ML estimates for materials that may not exist:

Calculations on LaPuCd2Sb2O2 (P4mm) with ML-r2SCAN meta-GGA yield an electron mass m* in the basal (ab) plane of 11 mₑ. Calculations on trigonal Mg$_{3}$SF$_{3}$ (P3$_{1}$) with ML-r2SCAN meta-GGA yield an electron mass m* in the basal (ab) plane of 1.3 mₑ. Calculations on rhombohedral NaPtP$_{3}$O$_{9}$ (R3) with ML-r2SCAN+U yield an electron mass m* in the basal (ab) plane of 9 mₑ. With ML-r2SCAN meta-GGA, we obtain for tetragonal Nd$_{2}$MgTe$_{4}$ (I4/mmm) an electron mass m* in the basal (ab) plane of 0.24 mₑ. Calculations on rhombohedral TlCs(BF$_{4}$)$_{2}$ (R-3) with ML-r2SCAN meta-GGA yield an electron mass m* in the basal (ab) plane of 1.0 mₑ. With ML-r2SCAN+rVV10, we obtain for ZnGa2Te4 (I-4) an electron mass m* in the basal (ab) plane of 0.3 mₑ. With ML-r2SCAN meta-GGA, we obtain for hexagonal V$_{3}$BrPo$_{6}$ (P6$_{3}$/mcm) an electron mass m* in the basal (ab) plane of 1.3 mₑ. With ML-r2SCAN+rVV10, we obtain for Np4Ge2Se3S3 (P3m1) an electron mass m* in the basal (ab) plane of 1.2 mₑ.